Estimates from a network trained on simulations for known or invented materials (not calculations):

ML-r2SCAN predicts that La4Al6O15 (C2/c, No. 15) has a static k value of 14.8.

an ML model of the study of a defect (r2SCAN+rVV10, against HSE06's band edges) predicts that F at the S position (F_S) in MgS (magnesium sulphide) (P63mc, No. 186) (remark: further charges may be stable) has a defect formation energy at mid-gap under the most favorable growth conditions of 0.68 eV.

ML-r2SCAN gives Sc4SbTe4(0 0 1) (C2/m, No. 12) a specific surface energy of 0.42 J m⁻².

ML-r2SCAN+rVV10 gives Y3Ga6Zn2 (Im-3m, No. 229) a predicted electronic band gap of 0.00 eV.

an ML model of a dielectric-dependent hybrid with spin–orbit coupling predicts that the β-Al0.75In0.5Ga0.75O3/β-Ga2O3 interface on β-Al0.25In0.5Ga1.25O3(010) (remark: this method failed a lab check) has a band offset VBM(β-Al0.75In0.5Ga0.75O3) − VBM(β-Ga2O3) of -0.04 eV.

ML-r2SCAN+rVV10 predicts that Ru3GaAs2 (Pnma, No. 62) has a compression modulus of 208 GPa.

ML-r2SCAN+rVV10 gives monolayer PtTe2 on CoSi2(111) an energy per unit area to separate the interface into unrelaxed slabs of 0.88 J m⁻².

ML-r2SCAN+rVV10 with HSE06 band edges predicts that a film of monoclinic Sr2Ru3O10(110) on zinc-blende AlSb(110), lattice match 2 (remark: this method failed a lab check) has a φBn of 1.13 eV.

ML-r2SCAN+rVV10 predicts that Cs4KCuO2Se (P4/mmm, No. 123) has an electron effective mass of 0.66 m_0.

ML-r2SCAN+rVV10 with HSE06 band edges gives a Se vacancy (V_Se) in CdAlAsSe (R3m, No. 160) (in the growth that favours it most) (remark: further charges may be stable) a formation energy (EF = Eg/2) of 1.19 eV.

ML-r2SCAN with HSE06 band edges gives Cl at the O position (Cl_O) in Li3GaSiO5 (Pna21, No. 33) (in the growth that favours it most) (remark: further charges may be stable) a formation energy (EF = Eg/2) of 1.16 eV.

ML-r2SCAN+rVV10 with HSE06 band edges gives an Ir(111) contact to single-layer SnSe2 (remark: this method failed a lab check) a φBn of 0.11 eV.